Surrogate-model predictions

| Crystal | Functional | Remark | Ideal work of separation [J m⁻²] |
|---|---|---|---|
| Pm-3m TbZn(100) on R-3m Ba2NF(01-12) | ML-estimated r²SCAN+rVV10 | this method failed a lab check: work of separation | 1.16 |
| P-6m2 MoC(10-10) on P63/mmc Ru(10-10) | ML-estimated r²SCAN+rVV10 | - | 5.59 |